Rough figures, taken from calculations and perturbed at random

zinc-blende GaP (space group F-43m), Te on P's site next to Zn on Ga's site | approximate DFT-HSE06 | binding energy (positive if they attract) (between neutral defects) 3.04 eV
corundum (aluminum(III) oxide), C at the O position next to N at the O position | approximate DFT-HSE06 | binding energy (positive if they attract) (C_O(0) + N_O(0) → C_O–N_O(0)) 1.98 eV
wurtzite beryllium monoxide, Li at the Be position next to a vacant Be site | approximate DFT-HSE06 (remark: Li_Be–v_Be can rearrange into a lower defect) | binding energy (positive if they attract) (Fermi level at mid-gap) -0.89 eV
cubic Y2O3 (space group Ia-3), F on O's site next to a vacancy of Y | approximate DFT-HSE06 (remark: the host may rearrange around F_O–v_Y(+2); the host may rearrange around v_Y(+2); a lower state of v_Y(+2) may be missing) | binding energy (positive if they attract) (Fermi level at the host's own trapped hole's level) 0.34 eV